Predictions of a model fitted to DFT (not first-principles results)

According to ML-DFT-r2SCAN, Pd4Au3Al intermetallic [I4/mmm] has an elastic constant C66 of 44 GPa. At the ML-r2SCAN+rVV10 level, K3Ac2BiS6 (potassium actinium bismuth sulfide) [C2/m] shows an elastic constant C66 of 24 GPa. At the ML-DFT-r2SCAN level, AgAu3 [I4/mmm] shows an elastic constant C66 of 29 GPa. According to ML-r2SCAN+U, Be3O16P4W [Pm] has an elastic constant C66 of 40 GPa. At the ML-r2SCAN+rVV10 level, C20H14MgN16S2 [P-1] shows an elastic constant C66 of 11 GPa. According to ML-DFT-r2SCAN, LaRhCaPd2 intermetallic [P4/nmm] has an elastic constant C66 of 34 GPa. According to ML-DFT-r2SCAN, CuCoTiS4 [Imma] has an elastic constant C66 of 38 GPa. At the ML-DFT-r2SCAN level, Ag3F2Rb3SSe [P1] shows an elastic constant C66 of 12 GPa. According to ML-DFT-r2SCAN, LaMg3Ag4 intermetallic [Pm] has an elastic constant C66 of 25 GPa. According to ML-DFT-r2SCAN, Cu8Ni2Pt3W intermetallic [I4/mmm] has an elastic constant C66 of 94 GPa. At the ML-DFT-r2SCAN level, CaEu2Cu2S6 [Pnma] shows an elastic constant C66 of 30 GPa. At the ML-DFT-r2SCAN level, La3Co2Sn4 intermetallic [C2/m] shows an elastic constant C66 of 52 GPa.